Rough figures, taken from calculations and perturbed at random

When substitutional Mg on the Hf site paired with Ba substituting for Hf at nearest-neighbour distance in monoclinic HfO2 is calculated with approximate HSE06 (remark: the host may rearrange around Ba_Hf–Mg_Hf(-2); the host may rearrange around Ba_Hf(0)), the binding energy (positive if they attract) (Ba_Hf(0) + Mg_Hf(-2) → Ba_Hf–Mg_Hf(-2)) is 1.73 eV.